Properties predicted by machine learning for known or invented materials (not simulated directly)

Calculations on CaTaO$_3$ [R$\bar{3}$] with ML-HSE yield a predicted bandgap energy of 1.6 eV.

Calculations on Tl2BiSbTe4 [C2/c] with ML-HSE yield a predicted bandgap energy of 0.5 eV.

With ML-HSE, we obtain for Na21ScFe7MoO25 [Pmna] a predicted bandgap energy of 2.3 eV.

With ML-HSE, we obtain for Na$_3$Y$_2$LaTe$_6$ [C2/m] a predicted bandgap energy of 1.9 eV.

With ML-HSE, we obtain for lithiotantite (LiTa$_3$O$_8$) a predicted bandgap energy of 5.2 eV.

With ML-HSE, we obtain for Co$_4$Ni$_2$Pd$_3$Pt$_6$O$_{21}$ [P2/m] a predicted bandgap energy of 1.5 eV.

With ML-HSE, we obtain for TaTi$_2$Nb$_2$SnO$_{12}$ [Immm] a predicted bandgap energy of 0.1 eV.

With ML-HSE, we obtain for Ca$_8$Ho$_{15}$BO$_{32}$ [Cm] (remark: 4f levels left out) a predicted bandgap energy of 5.2 eV.

Calculations on Na$_4$CaSb$_2$ [R$\bar{3}$m] with ML-HSE yield a predicted bandgap energy of 1.3 eV.

Calculations on ScTaIr5SnB2 [Pmc21] with ML-HSE yield a predicted bandgap energy of 0.0 eV.

Calculations on AlB$_9$H$_{12}$CN$_2$ [P4$_2$/mcm] with ML-HSE yield a predicted bandgap energy of 4.3 eV.

Calculations on K$_4$P$_2$Fe$_6$·4H$_2$O [P2$_1$/c] with ML-HSE yield a predicted bandgap energy of 1.5 eV.

With ML-HSE, we obtain for Li$_{16}$Mg$_7$CdGe$_8$O$_{32}$ [I$\bar{4}$] a predicted bandgap energy of 5.3 eV.

With ML-HSE, we obtain for Hf4ZrRu6 [Cmcm] a predicted bandgap energy of 0.0 eV.

Calculations on YNb$_3$Cd$_2$In$_5$O$_{13}$F$_{11}$ [P$\bar{1}$] with ML-HSE yield a predicted bandgap energy of 4.3 eV.

With ML-HSE, we obtain for Ba$_4$GeAs$_4$ [P4$_2$/nmc] a predicted bandgap energy of 0.7 eV.